In place of calculations or measurements, all entries below give a machine-learned model's estimate of what the named method would yield. Some random noise has been added.

Note that the estimated hybrid DFT (HSE06) binding energy for neutral pair from neutral constituents (positive if bound) for a defect pair of a substitutional Nb impurity and vanadium at an interstitial site in Si is about 1.64 eV.
The value we adopt for the estimated hybrid DFT (HSE06) attachment energy (one extra neutral interstitial joining a neutral cluster, positive if bound) of a complex of one vacancy and one Bi on adjoining lattice sites in diamond cubic Si (Fd-3m) with a single Fe interstitial attached is 2.4 eV.
Estimated hybrid DFT (HSE06) predicts the capture energy (drop in energy on adding one neutral interstitial to the neutral cluster) for a vacancy whose nearest neighbours include one C in diamond cubic silicon (Fd-3m) after capturing an interstitial N atom to be 4.44 eV.
When a monovacancy with two Al and one In substituted in its first shell in diamond cubic Si (Fd-3m) (remark: all defects neutral) is treated with estimated hybrid DFT (HSE06), the overall binding energy is 4.01 eV.
Evaluating the binding energy of the complex for neutral pair from neutral constituents (positive if bound) for the As-Ni pair (As(Ge)–Ni(i)) in zinc-blende SiGe (ordered alloy) with estimated hybrid DFT (HSE06) gives 0.46 eV.
Entry for a nearest-neighbor Ru<sub>Ge</sub>–As<sub>Ge</sub> pair in diamond-cubic germanium: estimated hybrid DFT (HSE06) pair binding energy (energy released on pairing) for neutral pair from neutral constituents = 1.3 eV.
The value we adopt for the estimated hybrid DFT (HSE06) binding energy (positive if they attract) (between neutral defects) of a complex of an O substitutional on Ge and a Se substitutional on Si in zinc-blende SiGe (F4̄3m, chemically ordered alloy) is 2.05 eV.
Within estimated hybrid DFT (HSE06), the Eb for neutral defects (positive if bound) for the Au-B pair (Au_Ge–B_Si) in zinc-blende SiGe (ordered mixed crystal) comes to about 0.6 eV.
[estimated hybrid DFT (HSE06)] The binding energy E_b (positive = bound) for neutral defects for Sb on a lattice site adjacent to a Cl interstitial defect in Si is 0.6 eV.
Turning to a F–Ag defect pair (F(i)–Ag(Si)) in Si, the estimated hybrid DFT (HSE06) binding energy (positive if they attract) (between neutral defects) amounts to 1.2 eV.
Going by estimated hybrid DFT (HSE06), the binding energy (positive if they attract) (between neutral defects) for Cu on Ge's site next to interstitial Al in diamond-cubic Ge (Fd-3m) should be 2.16 eV.
Checked the estimated hybrid DFT (HSE06) Eb (neutral pair from neutral constituents, energy released on pairing) for Ba on Ge's site next to Mg on Ge's site in zinc-blende SiGe (F-43m, an ordered alloy) and got 2.42 eV.
The total binding energy (fully separated minus clustered, neutral charge states throughout) for the SbBe3V cluster in diamond cubic Si (Fd-3m), according to estimated hybrid DFT (HSE06), is about 6.49 eV.
